Estimated by a model fitted to DFT

A defect pair of Be incorporated on the Ga sublattice and Ti incorporated on the Ga sublattice (BeGa–TiGa) in wurtzite gallium(III) nitride in P6₃mc was studied in ML-predicted HSE06, where its binding energy (positive if they attract) (Fermi level at mid-gap) equals 0.58 eV.
Within ML-estimated HSE06, a defect pair of Lu incorporated on the Si sublattice and a Cr interstitial (Lu_Si–Crᵢ) in low quartz (silicon dioxide) is found to have a binding energy (positive if they attract) (Lu_Si(0) + Cr_i(+2) → Lu_Si–Cr_i(+2)) of 1.31 eV.